Estimates for ideal, clean interfaces

Within surrogate r2SCAN+rVV10, Fm-3m Pt(110) on Im-3m W(100) is found to have a work of separation of 6.28 J/m². LaSn3 (100) with a Pd2Si (0001) overlayer was studied in surrogate r2SCAN+rVV10, where its work of separation equals 2.26 J/m². TaO2 (100) with a CoSn (20-21) overlayer was studied in surrogate r2SCAN+rVV10, where its work of separation equals 1.4 J/m². Within surrogate r2SCAN+rVV10, Fm-3m Co(100) on P4/mmm TiAl(110) is found to have a work of separation of 4.38 J/m².